Machine-learning estimates, not calculations

formula & theory & remark & work of separation [J/m²] \\
\hline
P6$_{3}$/mmc Ti(10$\bar{1}$1) on a Pnnm OsSb$_{2}$(010) substrate & ML-r²SCAN+rVV10 & this method failed a lab check: work of separation & 3.38 \\
Fm$\bar{3}$m HoS(100) on an I4/mmm Sr$_{2}$ZnN$_{2}$(001) substrate & ML-r²SCAN+rVV10 & this method failed a lab check: work of separation & 1.78 \\
Fm$\bar{3}$m NdS(100) on an I4/mcm Fe$_{2}$B(101) substrate & ML-r²SCAN+rVV10 & - & 1.87 \\
Fd$\bar{3}$m LaRu$_{2}$(100) on a F$\bar{4}$3m GaAs(100) substrate & ML-r²SCAN+rVV10 & this method failed a lab check: work of separation & 3.48 \\
rock salt-structured LiF(001) with a Hf(0001) overlayer & ML-r²SCAN+rVV10 & this method failed a lab check: a work of adhesion's change between two substrates & 0.54 \\
P4/mbm YB$_{4}$(001) on a R$\bar{3}$c AlF$_{3}$(01$\bar{1}$2) substrate & ML-r²SCAN+rVV10 & this method failed a lab check: work of separation & 1.6 \\
P6$_{3}$mc GaN(0001)A on a 6H SiC(0001)A substrate & ML-r²SCAN+rVV10 & - & 4.28 \\
Sr(111) on Ti-ended Ti3AlC2(0001) (312 MAX structure) & ML-r²SCAN+rVV10 & this method has passed no lab check, and failed one on pairs that react & 1.79 \\
Pnma IrGe(011) on Pnma PtGe(001) & ML-r²SCAN+rVV10 & - & 3.09 \\
R$\bar{3}$m KSmS$_{2}$(10$\bar{1}$1) on an I$\bar{4}$2d CuAlS$_{2}$(110) substrate & ML-r²SCAN+rVV10 & - & 0.42 \\
Fm$\bar{3}$m ZrC(100) on a P$\bar{3}$m1 SiTe$_{2}$(0001) substrate & ML-r²SCAN+rVV10 & - & 0.91 \\
Pbcn FeAl3Si2(001) on P63/mmc PtSn(10-11) & ML-r²SCAN+rVV10 & - & 3.55 \\
P$\bar{3}$m1 PtTe$_{2}$(0001) on a Cccm SrGa$_{2}$Te$_{4}$(110) substrate & ML-r²SCAN+rVV10 & this method failed a lab check: work of separation & 0.31 \\
MnP-structured NiSi(011) with an Al(111) overlayer & ML-r²SCAN+rVV10 & this method has passed no lab check, and failed one on pairs that react & 2.33 \\
Pm$\bar{3}$m YPd$_{3}$(110) on a P6$_{3}$/mcm Hf$_{5}$Ge$_{3}$(10$\bar{1}$0) substrate & ML-r²SCAN+rVV10 & - & 4.26 \\
Fm$\bar{3}$m Ir$_{2}$P(100) on a P6$_{3}$/mmc Tc(0001) substrate & ML-r²SCAN+rVV10 & - & 5.69 \\
Pca2$_{1}$ HfO$_{2}$(110) on a Fm$\bar{3}$m Cs$_{2}$TeCl$_{6}$(110) substrate & ML-r²SCAN+rVV10 & - & 0.41 \\
Cmcm CaTi2O4(001) on Fm-3m InTe(100) & ML-r²SCAN+rVV10 & - & 1.29 \\
P4/mmm Sr2Nb5O9(001) on Fmmm Rb2P3(111) & ML-r²SCAN+rVV10 & this method failed a lab check: work of separation & 0.63 \\
Pnma YCuS$_{2}$(100) on a Fm$\bar{3}$m CsF(100) substrate & ML-r²SCAN+rVV10 & - & 0.42 \\
R$\bar{3}$m TlErS$_{2}$(0001) on a R3m InSe(0001) substrate & ML-r²SCAN+rVV10 & - & 0.19 \\
Pm$\bar{3}$m VIr$_{3}$(110) on a P6/mmm TaB$_{2}$(10$\bar{1}$2) substrate & ML-r²SCAN+rVV10 & - & 4.76 \\
P-421c Pd4S(001) on Fm-3m Au(111) & ML-r²SCAN+rVV10 & - & 2.75 \\
Fd$\bar{3}$m LiZn(111) on a P4$_{2}$/mnm CoGa$_{3}$(111) substrate & ML-r²SCAN+rVV10 & - & 1.86 \\